## Ag₃AsO₄ (silver orthoarsenate) (P6̄2m)
ML-HSE06 results
ε_∞: 4.14